Every entry in this file is a machine-learned estimate of what the listed functional would return, not a calculated or measured result. Some random noise has been added.

When the Fe-on-Ge substitution and the B_i defect in adjacent positions in the SiGe, ordered as zinc blende (the real alloy is random) lattice is treated with ML-estimated HSE06, the binding energy (neutral pair relative to its separate neutral parts, positive if bound) is 2.43 eV.
For the capture energy (drop in energy on adding one neutral interstitial to the neutral cluster) of the complex formed when one Mo atom in an interstitial position joins a monovacancy with three N substituted in its first shell in germanium, ML-estimated HSE06 yields 2.98 eV.
Estimated interstitial binding energy (relative to the existing neutral cluster and a distant neutral interstitial, positive if bound) for Si containing an interstitial Co atom attached to a dopant-vacancy complex of composition GeV (ML-estimated HSE06): about 4.1 eV.
If you need the complex binding energy (sum of the two neutral formation energies minus that of the neutral pair) for Ca at a site normally held by Ge and an extra Mn atom between lattice sites on neighbouring sites in SiGe, ordered as zinc blende (the real alloy is random), ML-estimated HSE06 gives 2.5 eV.
Note that the ML-estimated HSE06 pairing energy (isolated neutral defects minus neutral pair, positive if bound) for the nearest-neighbour configuration of the Hf_i defect and the N-on-Ge substitution in Ge (Fd-3m) is about 2.9 eV.
If ML-estimated HSE06 is used for the Cu_Ge substitutional defect next to an interstitial W atom in germanium, the resulting binding energy (drop in energy from two distant neutral defects to one neutral pair) is 1.6 eV.
Q: What is the ML-estimated HSE06 pair stabilization energy (energy saved by combining two neutral defects into a neutral complex) for substitutional La on the Ge site paired with the Ba-on-Si substitution at nearest-neighbour distance in SiGe? A: about 2.1 eV.
